# A fitted model's guesses for real and hypothetical materials (not calculations)

With ML-r²SCAN, we obtain for the (10-13) surface of Ti2TaC2P in P63/mmc an E$_{vac}$ − E$_{F}$ of 3.87 eV.
With ML-r²SCAN, we obtain for a (10$\bar{1}$0)-oriented surface of InIrHf in P$\bar{6}$2m an E$_{vac}$ − E$_{F}$ of 4.21 eV.
Calculations on the (111) surface of CaPd3 in Pm-3m with ML-r²SCAN yield an E$_{vac}$ − E$_{F}$ of 3.68 eV.
With ML-r²SCAN, we obtain for the (221) surface of La6InSb in Pm-3 an E$_{vac}$ − E$_{F}$ of 2.87 eV.
With ML-r2SCAN+rVV10, we obtain for the (0001) surface of K2Tb6Te9 in P-31m an E$_{vac}$ − E$_{F}$ of 1.34 eV.
Calculations on a (210)-oriented surface of Zn$_{2}$Si in Pnma with ML-r²SCAN yield an E$_{vac}$ − E$_{F}$ of 4.39 eV.
With ML-r²SCAN, we obtain for a (010)-oriented surface of Au$_{10}$Ni$_{2}$Co$_{3}$Ti$_{5}$ in Pmmn an E$_{vac}$ − E$_{F}$ of 4.72 eV.
Calculations on a (312)-oriented surface of NiY$_{3}$Si$_{3}$ in Pnma with ML-r²SCAN yield an E$_{vac}$ − E$_{F}$ of 3.29 eV.
With ML-r²SCAN, we obtain for a (001)-oriented surface of La$_{2}$CaSiN in P4/mmm an E$_{vac}$ − E$_{F}$ of 2.25 eV.
With ML-r²SCAN, we obtain for a (112)-oriented surface of CrZr$_{3}$ in I4/mmm an E$_{vac}$ − E$_{F}$ of 3.89 eV.
With ML-r²SCAN, we obtain for the (10-1) surface of NaPd4O8 in C2/m an E$_{vac}$ − E$_{F}$ of 6.07 eV.
With ML-r²SCAN, we obtain for the (10-11) surface of InCuTe2 in R-3m an E$_{vac}$ − E$_{F}$ of 4.99 eV.
With ML-r²SCAN, we obtain for a (11$\bar{2}$0)-oriented surface of Ag$_{3}$NiAl$_{10}$ in R$\bar{3}$c an E$_{vac}$ − E$_{F}$ of 4.23 eV.
Calculations on the (112) surface of Zr4Ga2Cu6PdRh3 in P4/mmm with ML-r²SCAN yield an E$_{vac}$ − E$_{F}$ of 4.27 eV.
With ML-GGA-PBEsol, we obtain for a (100)-oriented surface of W$_{5}$V$_{4}$Ta$_{2}$ in P$\bar{1}$ an E$_{vac}$ − E$_{F}$ of 4.17 eV.
Calculations on a (111)-oriented surface of Pt$_{3}$Au$_{2}$Mg in Cmcm with ML-r²SCAN yield an E$_{vac}$ − E$_{F}$ of 4.85 eV.